Output of a DFT surrogate for real and hypothetical materials:

formula  space group  theory  zero point energy [meV/atom]
K2Cd3Cl8  C2/m  ML-r2SCAN+U+rVV10  25.4
Dy3NiAlS7  P6_3  ML-DFT-r2SCAN  39.2
BaTeO3  P21/m  ML-DFT-r2SCAN  51.6
AgAlTi3O8  P-1  ML-DFT-r2SCAN  71.6